Estimates for ideal, clean interfaces

Crystal  Theory  Remark  Result
Im-3m Ta(110) on Fdd2 Au2O3(010)  surrogate r²SCAN+rVV10  this method failed a lab check: work of separation  ideal work of separation (W_sep) 7.95 J/m²
P6/mmm ZrB2(0001) on P63mc GaN(11-20)  surrogate r²SCAN+rVV10  this method failed a lab check: work of separation  ideal work of separation (W_sep) 3.46 J/m²
cubic ScSe(100)/cubic ZnSe(100) junction  surrogate r²SCAN+rVV10  this method failed a lab check: work of separation  ideal work of separation (W_sep) 1.06 J/m²
hexagonal Os(0001)/cubic Rb2S(111) junction  surrogate r²SCAN+rVV10  this method failed a lab check: work of separation  ideal work of separation (W_sep) 0.54 J/m²
cubic Nb(110)/tetragonal SnO2(110) junction  surrogate r²SCAN+rVV10  this method failed a lab check: work of separation  ideal work of separation (W_sep) 3.21 J/m²
P63/mmc PdTe(10-10) on I4/mcm Mo5Si3(110)  surrogate r²SCAN+rVV10  -  ideal work of separation (W_sep) 2.71 J/m²
P4/mmm FeNi(001) on P63/mmc PdTe(10-11)  surrogate r²SCAN+rVV10  -  ideal work of separation (W_sep) 2.46 J/m²
hexagonal AlTi4N3(0001)/cubic YbIn(111) junction  surrogate r²SCAN+rVV10  -  ideal work of separation (W_sep) 2.98 J/m²
I-42d CuGaS2(101) on P63/mmc MoS2(0001)  surrogate r²SCAN+rVV10  -  ideal work of separation (W_sep) 0.27 J/m²
tetragonal ZrSiSe(001)/rhombohedral RbLuS2(10-14) junction  surrogate r²SCAN+rVV10  this method failed a lab check: work of separation  ideal work of separation (W_sep) 0.36 J/m²
monoclinic TaS3(10-2)/cubic MgSe2(100) junction  surrogate r²SCAN+rVV10  this method failed a lab check: work of separation  ideal work of separation (W_sep) 0.19 J/m²
trigonal Co2AlSi2(11-20)/tetragonal TaNi2(001) junction  surrogate r²SCAN+rVV10  -  ideal work of separation (W_sep) 3.96 J/m²
orthorhombic Pt2Ge3(100)/4H SiC(10-10) junction  surrogate r²SCAN+rVV10  this method failed a lab check: work of separation  ideal work of separation (W_sep) 2.91 J/m²
cubic Co2MnSi(111)/monoclinic TaAs2(20-1) junction  surrogate r²SCAN+rVV10  -  ideal work of separation (W_sep) 3.06 J/m²
tetragonal TiAl(110)/cubic Ac(111) junction  surrogate r²SCAN+rVV10  -  ideal work of separation (W_sep) 1.96 J/m²
hexagonal CoSn(0001)/rhombohedral RbIO3(11-20) junction  surrogate r²SCAN+rVV10  this method failed a lab check: work of separation  ideal work of separation (W_sep) 0.82 J/m²
cubic Ag(110)/cubic LaPt2(110) junction  surrogate r²SCAN+rVV10  -  ideal work of separation (W_sep) 2.12 J/m²
I41/amd Sn(100) on P63/mmc Zr(0001)  surrogate r²SCAN+rVV10  -  ideal work of separation (W_sep) 3.19 J/m²
Pm-3m NbIr3(110) on Pnma YF3(010)  surrogate r²SCAN+rVV10  this method failed a lab check: work of separation  ideal work of separation (W_sep) 0.72 J/m²
hexagonal BaAg5(0001)/cubic Li(100) junction  surrogate r²SCAN+rVV10  -  ideal work of separation (W_sep) 1.59 J/m²
cubic Ag(111)/rhombohedral InF3(11-20) junction  surrogate r²SCAN+rVV10  this method failed a lab check: work of separation  ideal work of separation (W_sep) 0.57 J/m²
tetragonal In(001)/cubic ScNi2(110) junction  surrogate r²SCAN+rVV10  -  ideal work of separation (W_sep) 2.91 J/m²
Pm-3m LuMg(100) on Fddd TiGe2(010)  surrogate r²SCAN+rVV10  -  ideal work of separation (W_sep) 2.87 J/m²
P63/mmc Ti(0001) on P-4m2 InGaP2(001) [zincblende (100)]  surrogate r²SCAN+rVV10  this method failed a lab check: work of separation  ideal work of separation (W_sep) 3.35 J/m²
tetragonal W2B(211)/cubic CsCl(100) junction  surrogate r²SCAN+rVV10  this method failed a lab check: work of separation  ideal work of separation (W_sep) 0.68 J/m²
tetragonal MnIr(110)/orthorhombic La3TaO7(001) junction  surrogate r²SCAN+rVV10  this method failed a lab check: work of separation  ideal work of separation (W_sep) 1.82 J/m²
Mo(110)/Li3PO4(010) (lithiophosphate type) stack  surrogate r²SCAN+rVV10  this method failed a lab check: a work of adhesion's change between two substrates  separation work 0.73 J/m²
Pnma NiGe(101) on P63/mmc V2AlC(10-10)  surrogate r²SCAN+rVV10  -  ideal work of separation (W_sep) 2.35 J/m²
Im-3m Na(111) on Fd-3m ZnGa2O4(111)  surrogate r²SCAN+rVV10  this method failed a lab check: work of separation  ideal work of separation (W_sep) 2.45 J/m²
hexagonal Ti(0001)/cubic NiO(100) junction  surrogate r²SCAN+rVV10  this method failed a lab check: work of separation  ideal work of separation (W_sep) 2.35 J/m²
hexagonal Zn(0001)/cubic NiMnSb(110) junction  surrogate r²SCAN+rVV10  -  ideal work of separation (W_sep) 1.7 J/m²
rhombohedral RbSmSe2(10-14)/tetragonal PtS(110) junction  surrogate r²SCAN+rVV10  -  ideal work of separation (W_sep) 0.77 J/m²